crystal  space group  system  functional  remark  result
a-Ta2O5–Nb2O5–La2O3 (55 mol% Ta2O5, 30 mol% Nb2O5, 15 mol% La2O3)  -  -  ML-r²SCAN+rVV10  a learned potential made the glass  mass per unit volume 6.43 g/cm^3
GaSb(001)–NbIr3 interface  -  -  ML-DFT (r2SCAN)  -  interfacial energy γ 1.13 J/m²
amorphous Zn56Si28Sn16 oxide  -  -  ML-r²SCAN+rVV10  a learned potential made the glass  formation energy per atom (E_form) -2.08 eV atom⁻¹
Hg0.3125Mg0.6875Se/Si on Ge(001)  -  -  ML-HSE06 with spin–orbit coupling  this method failed a lab check  hole barrier from Hg0.3125Mg0.6875Se into Si -0.84 eV
SrAcCo2Si7  P3  -  ML-DFT (r2SCAN)  -  estimated band gap E_g 0.00 eV
In5Cu3Bi6Cl2O20  P1  at a temperature of 300 K  ML-DFT (r2SCAN)  -  phonon thermal conductivity of the isotopically pure crystal 1.51 W m⁻¹ K⁻¹
Si(111)–LaCu2 interface, with segregated Sr  -  -  ML-DFT (r2SCAN)  -  interfacial energy γ -0.50 J/m²
KAc3Hf4Ta2Te2O24  P-3  -  ML-DFT (r2SCAN)  -  ΔE_f -3.02 eV atom⁻¹
CaWO4(001) [I4_1/a]/CaMg2Sb2(0001) [P-3m1] heterointerface  -  -  ML-r²SCAN+rVV10 with HSE06 band edges  -  hole barrier from CaWO4 into CaMg2Sb2 -5.11 eV
FeGaGe  P4/nmm  (101) face  ML-DFT (r2SCAN)  -  surface energy per unit area 1.09 J/m²
MoO2(10-1) [P2_1/c]/Nb(110) [Im-3m], lattice match 2  -  -  ML-r²SCAN+rVV10  this method failed a lab check  W_sep 3.57 J/m²
Na6SrBr7Cl  Aea2  -  ML-DFT (r2SCAN)  -  ΔE_f -1.96 eV atom⁻¹
Hf2Al10Cu7NiIr4  Pmma  -  ML-DFT (r2SCAN)  -  shear modulus 86 GPa
a-SnO2–HfO2–WO3 (69 mol% SnO2, 16 mol% HfO2, 15 mol% WO3)  -  -  ML-r²SCAN+rVV10  a learned potential made the glass  formation energy per atom (E_form) -2.11 eV atom⁻¹
RaBi2  P-3m1  -  ML-DFT (r2SCAN)  -  ΔE_f -0.71 eV atom⁻¹
Mg2SeS  Pna2_1  -  ML-DFT (r2SCAN)  -  clamped-ion permittivity ε_∞ computed with the r2SCAN functional 4.00